Estimates, from a fitted model

Columns: ML-estimated energy gap [electron volts]; ML-estimated heat conductivity [W/(m K)]
Bi11.97Y0.03TiO20, 3.14, 1.06
Zn<sub>0.94</sub>Fe<sub>0.06</sub>O, 3.32, 14.0
CuGa<sub>0.63</sub>In<sub>0.37</sub>O<sub>2</sub>, 2.21, 5.1
Na<sub>1.8</sub>Li<sub>0.2</sub>SO<sub>4</sub>, 7.23, 1.74
CdHO<sub>2</sub>, 3.37, 5.5
Na<sub>7</sub>TaS<sub>6</sub>, 2.86, 1.15
EuAgSe<sub>2</sub>, 1.27, 0.97
BrC5CuH3N3S, 2.37, 1.96
CsGa<sub>3</sub>S<sub>4</sub>H<sub>2</sub>, 3.42, 1.43
Ti<sub>2</sub>S<sub>0.02</sub>O<sub>2.98</sub> (space group Pnma), 0.27, 4.36
Rb<sub>1.56</sub>Ni<sub>0.39</sub>Ti<sub>7.61</sub>O<sub>16</sub>, 2.79, 2.03
Cs<sub>1.94</sub>Rb<sub>0.06</sub>Nb<sub>4</sub>O<sub>11</sub>, 3.57, 1.46
Ta2PtSeO6, 1.86, 3.89
ordered Te<sub>0.5</sub>S<sub>1.5</sub>Mo, 1.55, 23.5
La<sub>1.54</sub>Lu<sub>0.46</sub>Cr<sub>2</sub>O<sub>6.94</sub>, 1.19, 2.30
Ni1.49Mg0.51GeO4, 3.87, 6.0
LaTaN<sub>2</sub>O<sub>0.96</sub>S<sub>0.04</sub>, 1.97, 3.37
Cs<sub>2</sub>AgBi<sub>0.03</sub>Sb<sub>0.97</sub>Br<sub>6</sub>, 2.14, 0.382
NaAs<sub>3</sub>F<sub>10</sub> (space group P6<sub>3</sub>), 5.79, 0.92
Al6TeO12, 6.05, 9.9
CuCr<sub>1.2</sub>Ti<sub>0.8</sub>Se<sub>4</sub>, 0.39, 1.11
CaYO<sub>3</sub>, 4.82, 4.46
La<sub>0.1</sub>Sc<sub>0.9</sub>FeO<sub>3</sub>, 2.09, 5.6
RbFeC<sub>3</sub>O<sub>3</sub> (space group P2<sub>1</sub>/c), 3.12, 3.02
GaBiH9C3Cl3, 3.55, 1.22
Eu<sub>4</sub>I<sub>5.76</sub>N<sub>0.24</sub>O, 2.32, 0.84
K<sub>2</sub>HgS<sub>2</sub>(H<sub>2</sub>O)<sub>2</sub>, 2.93, 0.92
CuPtC<sub>4</sub>N<sub>4</sub>, 3.37, 3.55
KAs<sub>4</sub>O<sub>6</sub>Br<sub>0.4</sub>Cl<sub>0.6</sub>, 3.76, 1.97
Na<sub>1.5</sub>Ag<sub>0.5</sub>O<sub>2</sub>, 1.83, 3.45
Rb<sub>2</sub>Lu<sub>2</sub>Sb<sub>2</sub>Se<sub>6</sub>S, 1.60, 0.59
Al<sub>0.53</sub>Ga<sub>0.47</sub>N, 4.61, 45.1